{"formula": "InSeBr7", "sg": "Pc", "xc": "ML-r²SCAN+rVV10 shifted to the HSE06 gap", "direct absorption onset at α = 1 μm⁻¹ [eV]": 3.13}
{"formula": "CaSb2O4", "sg": "C2/m", "xc": "ML-r²SCAN+rVV10 shifted to the HSE06 gap", "direct absorption onset at α = 1 μm⁻¹ [eV]": 3.98}
{"formula": "In3NaSe5", "sg": "Pbam", "xc": "ML-r²SCAN shifted to the HSE06 gap", "direct absorption onset at α = 1 μm⁻¹ [eV]": 1.73}
{"formula": "PoCl2", "sg": "P-4n2", "xc": "ML-r²SCAN+rVV10 shifted to the HSE06 gap", "direct absorption onset at α = 1 μm⁻¹ [eV]": 2.32}
{"formula": "V2HfMgO8", "sg": "P-3m1", "xc": "ML-r²SCAN shifted to the HSE06 gap", "direct absorption onset at α = 1 μm⁻¹ [eV]": 4.72}
{"formula": "PdHf3Rb2Se6S", "sg": "Cmcm", "xc": "ML-r²SCAN+rVV10 shifted to the HSE06 gap", "direct absorption onset at α = 1 μm⁻¹ [eV]": 1.24}
{"formula": "IrReY2BaH12", "sg": "R3m", "xc": "ML-r²SCAN shifted to the HSE06 gap", "direct absorption onset at α = 1 μm⁻¹ [eV]": 2.90}
{"formula": "CaH6I2", "sg": "C2/m", "xc": "ML-r²SCAN+rVV10 shifted to the HSE06 gap", "direct absorption onset at α = 1 μm⁻¹ [eV]": 5.53}
{"formula": "Sn2Mg15Li6C4N20", "sg": "I-42m", "xc": "ML-r²SCAN shifted to the HSE06 gap", "direct absorption onset at α = 1 μm⁻¹ [eV]": 3.53}
{"formula": "PuNa2CsCl6", "sg": "R3", "xc": "ML-r²SCAN+rVV10 shifted to the HSE06 gap", "direct absorption onset at α = 1 μm⁻¹ [eV]": 5.70}
{"formula": "In4Sc2O9", "sg": "P-3c1", "xc": "ML-r²SCAN shifted to the HSE06 gap", "direct absorption onset at α = 1 μm⁻¹ [eV]": 4.44}
{"formula": "lanthanum disulfide", "sg": "P2_1/c", "xc": "ML-r²SCAN shifted to the HSE06 gap", "direct absorption onset at α = 1 μm⁻¹ [eV]": 2.72}